Neither calculated nor measured, every value below is a machine-learned model's estimate of what the named method would find. Some random noise has been added.

Entry for Ca(111) on C-ended WC(0001) (tungsten carbide type) with 11.6 atoms of boron per square nanometre where the two meet (remark: this method has passed no lab check, and failed one on pairs that react): estimated r²SCAN+rVV10 work of separation (relaxed separated slabs minus the joined interface, per unit area, with the impurity on its preferred side) = 1.9 J/m2.
[estimated r²SCAN+rVV10] The relaxed separation work (lower of the values for leaving the impurity on the film or on the substrate) for Ag(111) bonded to B-ended TiB₂(0001) (aluminium diboride type) with an amount of hydrogen equivalent to 1.14 ML in between (remark: this method has passed no lab check, and failed one on pairs that react) is 0.7 J/m2.
For the relaxed film-substrate work of separation for V₂O₅(001) (shcherbinaite type) covered first with aluminum at an areal density of 6.1 nm^-2 and then with Cu(111) (remark: this method failed a lab check: a work of adhesion's change between two substrates), the estimated r²SCAN+rVV10 value is 1.9 J/m2.
System: Cu(001) bonded to RuO₂(100) (rutile type) with 8.4 atoms/nm² of fluorine in between (remark: not checked against measurements); functional: estimated r2SCAN; impurity-modified work of separation: about 1.3 J/m2.
We consider an overlayer of Ru(0001) on Ni₂B(101) (CuAl2 type) with 0.60 ML of hydrogen at the buried interface (remark: this method has passed no lab check, and failed one on pairs that react), for which the estimated r²SCAN+rVV10 relaxed adhesion energy (work per area to split the interface, minimized over which surface keeps the impurity) is 3.58 J/m2.
In the case of the Mo(110)/Mo-ended SrMoO₃(001) (cubic perovskite type) junction incorporating zirconium at 11.2 atoms per nm² (remark: this method has passed no lab check, and failed one on pairs that react), the relaxed separation work from estimated r²SCAN+rVV10 is 3.5 J/m2.
In this work, the work of adhesion (energy per area to part the interface into relaxed surfaces, leaving the impurity where the energy is lower) for the Ag(001)-on-WSi₂(001) (molybdenum disilicide type) interface carrying fluorine at 0.91 monolayer coverage (remark: this method has passed no lab check, and failed one on pairs that react) at the estimated r²SCAN+rVV10 level is about 0.5 J/m2.
As for Mo(110) on Ti-ended PbTiO₃(100) (tetragonal perovskite type) with 12.2 hydrogen atoms per square nanometre where the two meet (remark: not checked against measurements), the relaxed work of separation (cost per unit area of detaching the film, with the impurity on the more favourable face) with estimated r2SCAN comes out at about 0.1 J/m2.
For the separation energy per unit area (after relaxation, impurity kept on the side that minimizes the energy) of Sb(0001) on Hf-ended HfB₂(0001) (aluminium diboride type) with 9.8e14 atoms/cm² of sulfur trapped beneath the film (remark: not checked against measurements), estimated r2SCAN yields 0.3 J/m2.
